| Formula | Symmetry | System | Method | Remark | Result |
|---|---|---|---|---|---|
| ScHS | No. 109 | vacancy on the S sublattice | ML-DD-RSH-CAM | further charges may be stable | acceptor ionization energy (0/1−) 2.6 eV |
| I41/amd YSi2(001) on P3121 GaPO4(10-10) | - | - | ML-r²SCAN+rVV10 | this method failed a lab check | ideal work of separation (W<sub>sep</sub>) 0.6 J/m2 |
| Y<sub>0.5</sub>Bi<sub>0.5</sub>InO<sub>3</sub>/YInO<sub>3</sub> heterostructure, coherently strained to (001)-oriented LaScO<sub>3</sub> | - | - | an ML model of a dielectric-dependent hybrid + spin-orbit coupling | this method failed a lab check | VBM of the first layer relative to the second layer 0.7 eV |
| BaYCuO3 | Cmcm | - | ML-HSE | - | predicted energy band gap 3.8 eV |
| pyrochlore Gd<sub>2</sub>Mn<sub>2</sub>O<sub>7</sub> | - | migration of the O vacancy, ion charge: -2, path: the easiest | ML-HSE06 on a learned potential's paths | - | migration barrier 0.8 eV |
| K<sub>3</sub>Tl<sub>3</sub>Zn<sub>4</sub>Cl<sub>4</sub>F<sub>10</sub> | No. 9 | - | ML-r²SCAN | - | effective mass of a hole (m*<sub>h</sub>) 4 m0 |
| GeTa<sub>2</sub>W<sub>5</sub>In | No. 129 | - | ML-r²SCAN | - | E<sub>f</sub> 0.0 eV per atom |
| C<sub>14</sub>H<sub>15</sub>ClN<sub>2</sub> | No. 4 | - | ML-r²SCAN+rVV10 | - | effective mass of a hole (m*<sub>h</sub>) 8 m0 |
| ordered LiSn<sub>0.75</sub>Ge<sub>0.25</sub>Sb | No. 115 | - | ML-r²SCAN | - | ħω_p (r²SCAN) 1.6 eV |
| BaLa<sub>2</sub>Ti<sub>3</sub>Si<sub>3</sub>O<sub>15</sub> | No. 15 | (111) slab, from the bulk band edges | ML-HSE | - | ionization potential (IP) 4.1 eV |
| barium zirconium bromide (Ba<sub>2</sub>ZrBr<sub>8</sub>) | No. 92 | - | ML-r²SCAN | - | static relative permittivity 9 |
| GaP0.25Sb0.75/Hg0.25Cd0.75S0.375Se0.4375Te0.1875 on GaSb(001) | - | - | ML-HSE06 + spin-orbit coupling | this method failed a lab check | VBM of the first layer relative to the second layer 1.0 eV |
| a-ZrO<sub>2</sub>/PtV interface | - | - | ML-r²SCAN | a learned potential made the glass | rigid work of separation 3.0 J/m2 |
| ordered K<sub>0.5</sub>Na<sub>0.5</sub>YF<sub>4</sub> | No. 47 | evaluated at temperature T = 300 K | ML-r²SCAN | - | isotopically pure κ<sub>ph</sub> 2.5 W m-1 K-1 |
| Ba3WN4 | C2/c | - | ML-r²SCAN | - | static relative permittivity 16 |
| rubidium aluminum oxide (RbAlO) | No. 139 | (001) slab | ML-r²SCAN | - | surface energy 0.1 J/m2 |